Output of a DFT surrogate for known or invented materials:

At the ML-r²SCAN0 level, tetragonal sodium yttrium fluoride (I4₁/a, tetragonal) shows an optical permittivity ε_opt of 2.1.
At the ML-r²SCAN+U+rVV10 and HSE06 level, orthorhombic Sc₂Te₃Ir₂Se₆O₃ (Fdd2, orthorhombic) shows an optical permittivity ε_opt of 12.
At the ML-r²SCAN level, tetragonal AgSiScO₄ (I-4, tetragonal) shows an optical permittivity ε_opt of 3.1.
According to ML-r²SCAN and r²SCAN+rVV10, monoclinic Sr₃SnP₃ (P2₁/c, monoclinic) has an optical permittivity ε_opt of 8.